1. BaTi8Sn3O20 (Pbcn): ML-r2SCANh ε<sub>s</sub> 30
2. CaHf<sub>3</sub>S<sub>6</sub> (C2/m): ML-r2SCAN+rVV10 predicted E<sub>gap</sub> 0.0 eV
3. (001) YNbAl surface (P4/nmm): ML-DFT-r2SCAN E<sub>vac</sub> − E<sub>F</sub> 2.9 eV
4. Ga<sub>3</sub>Se<sub>4</sub> (Fd-3m): ML-DFT-r2SCAN (remark: without LO-TO splitting) maximum zone-center phonon frequency (no LO-TO splitting) 227 cm-1
5. Ga in the Co matrix (T = 550 K): ML-DFT-r2SCAN free energy of grain boundary segregation -0.2 eV
6. Rb<sub>6</sub>Tm<sub>2</sub>Pu<sub>3</sub>I<sub>12</sub>F<sub>12</sub> (P-1): ML-r2SCAN+rVV10 electron effective mass 27 m_0
7. Sr2CaN2 (I4/mmm): ML-r2SCAN and HSE06 ε<sub>s</sub> 27
8. Al<sub>4</sub>Cd<sub>9</sub>Te<sub>18</sub>F<sub>2</sub> (Pm): ML-HSEsol ε<sub>s</sub> 11
9. R-3m Y<sub>2</sub>C(0001)/Fm-3m GeTe(100) junction: ML-r2SCAN+rVV10 (remark: this method failed a lab check) ideal work of separation 2.2 J m⁻²
10. HfZrTi<sub>2</sub>O<sub>8</sub> (Iba2): ML-r2SCAN, quasi-harmonic to first order r²SCAN orientation-averaged coefficient of linear thermal expansion at 300 K 7 ×10⁻⁶ K⁻¹
11. SrAu<sub>4</sub>Te (F-43m): ML-DFT-r2SCAN Drude plasma frequency 1.7 eV
12. R-3m Bi<sub>2</sub>Se<sub>3</sub>(0001) contacted by P6/mmm ZrB<sub>2</sub>(10-11): ML-r2SCAN+rVV10 with HSE06 band edges (remark: this method failed a lab check) Schottky barrier to the conduction band -0.7 eV
13. LiGa<sub>4</sub>Al<sub>4</sub> (I4/mmm): ML-DFT-r2SCAN elastic shear modulus 19 GPa
14. P4<sub>1</sub>2<sub>1</sub>2 MgAs<sub>4</sub>(100) covered by I4<sub>1</sub>/amd ScVO<sub>4</sub>(101): ML-r2SCAN+rVV10 with HSE06 band edges valence band offset E<sub>v</sub>(ScVO<sub>4</sub>) − E<sub>v</sub>(MgAs<sub>4</sub>) -3.4 eV
15. La<sub>2</sub>Sn<sub>2</sub>O<sub>7</sub> (P4<sub>1</sub>2<sub>1</sub>2): an ML model of a calculation of effective masses (r2SCAN on HSE06's structure, without spin-orbit coupling) direction-averaged hole mass 8 m_0
16. Tl<sub>2</sub>BiSb<sub>4</sub>Se<sub>12</sub>Cl (R-3): ML-r2SCAN+rVV10 formation enthalpy -0.3 eV per atom